Formula  Symmetry  System  Method  Remark  Result
interface between Sb(0001) and TiSi-terminated Ti5Si3(0001)  -  -  ML-r2SCAN+rVV10  this method failed a lab check  work of separation 1.4 J/m^2
amorphous Hf59K26Ni15 oxide  -  -  ML-r2SCAN+rVV10  a learned potential made the glass  mass density 7.4 g/cm³
monoclinic GeO4Os  Cm  missing osmium atom  ML-r2SCAN with HSE06 band edges  further charges may be stable  (+/0) CTL above the VBM 0.5 eV
Fe2O3(0001)/Ba2PCl(0001) stack  -  -  ML-r2SCAN+rVV10 with HSE06 band edges  -  valence-band edge of Fe2O3 above that of Ba2PCl -2.3 eV
NiSi(001) deposited on Bi12SiO20(110), lattice match 2  -  -  ML-r2SCAN+rVV10 with HSE06 band edges  this method failed a lab check  ΦBn 1.0 eV
TiNi2Ga on Ge(110)  -  -  ML-r2SCAN with HSE06 band edges  this method failed a lab check  ΦBn 0.4 eV
monoclinic C11La4ScTi8  P2/m  -  ML-r2SCAN meta-GGA  -  shear modulus 82 GPa
monoclinic Br2CdClH5La4O3  P21/c  -  ML-r2SCAN+rVV10  -  predicted energy gap 3.5 eV
Zr4Ta2Ga2NO3  Amm2  -  ML-r2SCAN meta-GGA  -  predicted energy gap 0.0 eV
BL CrPS4  -  -  ML-r2SCAN+rVV10  this method failed a lab check  work of separation 0.25 J/m^2
CaFeIr  Imma  (101) surface  ML-RPBE  -  RPBE adsorption energy of C 1.7 eV
BL TaOBr2  -  -  ML-r2SCAN+rVV10  this method failed a lab check  work of separation 0.23 J/m^2
PtSb on a Si(110) substrate  -  -  ML-r2SCAN meta-GGA  -  interfacial energy γ 0.0 J/m^2
trigonal AlPd2Y3  P-3m1  (11-20) surface plane  ML-r2SCAN meta-GGA  -  workfunction 3.4 eV
NbB2  Immm  (110) surface  an ML model of the study of adsorption in HSE06 (starting from r2SCAN's structures)  -  E_ads of CO (HSE06) -1.3 eV
monoclinic As2InK3O8  C2/m  neutral missing oxygen atom, O-rich  ML-r2SCAN meta-GGA  -  energy of formation 2.5 eV